# Estimates from a network trained on simulations for known or invented materials

At the ML-r²SCAN level, Sc2ZrFe4Ga4 (Immm) shows an imaginary part of the interband dielectric function at 0.75 eV of 45.

At the ML-r²SCAN level, orthorhombic Y4Si7 (Pmm2, #25) shows an imaginary part of the interband dielectric function at 0.75 eV of 50.

According to ML-r²SCAN, orthorhombic RhZr2Ir3 (C222_1, #20) has an imaginary part of the interband dielectric function at 0.75 eV of 51.

According to ML-r²SCAN, tetragonal SmCoSb2 (P4/nmm, #129) has an imaginary part of the interband dielectric function at 0.75 eV of 41.

According to ML-r²SCAN, cubic GaHfZrIr (F-43m, #216) has an imaginary part of the interband dielectric function at 0.75 eV of 54.

According to ML-r²SCAN, Ba7Mg33Zn2In3Cu2 (Pmma) has an imaginary part of the interband dielectric function at 0.75 eV of 64.

According to ML-r²SCAN, cubic Hf6GaBi (Pm-3, #200) has an imaginary part of the interband dielectric function at 0.75 eV of 46.

According to ML-r2SCAN+rVV10, rhombohedral InSn6Se8 (R-3, #148) has an imaginary part of the interband dielectric function at 0.75 eV of 4.8.

According to ML-r²SCAN, tetragonal ordered CaGa3.5Al0.5 (P-4m2, #115) has an imaginary part of the interband dielectric function at 0.75 eV of 22.

At the ML-r²SCAN level, monoclinic ordered TiTe0.5Se0.5 (P2_1/c, #14) shows an imaginary part of the interband dielectric function at 0.75 eV of 33.

At the ML-r²SCAN level, Lu2Sb2Al (Immm) shows an imaginary part of the interband dielectric function at 0.75 eV of 17.

At the ML-r²SCAN level, Nd9SnTe3P7 (P6/m) shows an imaginary part of the interband dielectric function at 0.75 eV of 8.